ML estimates for known or invented materials:

| Crystal | Space group | Case | Method | Remark | Result |
|---|---|---|---|---|---|
| AgCuTiSe3 | P21/m | - | ML-r²SCAN | - | static permittivity 40 |
| PbSc2Te3Se | Pnma | - | ML-DD-r²SCANH with spin-orbit coupling | - | estimated band gap 1.2 eV |
| Fe13Cu2Si4 | Cmmm | - | ML-r²SCAN | - | plasma frequency 4.4 eV |
| amorphous Si98Ti2 oxide | - | - | ML-r²SCAN | a learned potential made the glass | formation energy -2.9 eV/atom |
| NbSi in contact with a-SiO2 | - | - | ML-r²SCAN | a learned potential made the glass; this method failed a lab check | effective work function 4.2 eV |
| Ag(001) on ZnTiO3(0001) (ilmenite structure) | - | - | ML-r²SCAN+rVV10 with HSE06 band edges | - | electron barrier 2.0 eV |
| Ca in contact with a-Al2O3 | - | - | ML-r²SCAN | a learned potential made the glass; this method failed a lab check | effective work function 3.3 eV |
| CuAuF5 | P-1 | - | ML-HSE | - | electronic permittivity 2.8 |
| K7Zn4InSe8 | Pm | - | ML-HSE | - | estimated band gap 2.4 eV |
| D8m W5Si3 (101) contact on anosovite-type Ta3N5 (110) | - | - | ML-r²SCAN+rVV10 with HSE06 band edges | this method failed a lab check | electron barrier 0.3 eV |
| CaSe | P63mc | neutral missing Se atom (V_Se), selenium-rich environment | ML-r²SCAN+rVV10 | - | defect formation energy 5.0 eV |
| Si (110) contacted by CoIn2 | - | - | ML-r²SCAN with HSE06 band edges | this method failed a lab check | electron barrier 0.6 eV |
| Ca10(GeAs2)9BrCl | P3m1 | - | ML-HSE | - | estimated band gap 0.3 eV |
| Os(0001) on MgTiO3(0001) (ilmenite structure) | - | - | ML-r²SCAN+rVV10 with HSE06 band edges | - | electron barrier 2.1 eV |
| AlAs1−xPx (x = 0.9375)/InxGa1−xAs (x = 0.0625) heterojunction on a (001) GaAs substrate | - | - | ML-HSE06+SOC | this method failed a lab check | hole barrier from the first layer into the second -0.9 eV |
| Ho2ZnS4 | Pnma | - | ML-HSE | - | electronic permittivity 5.2 |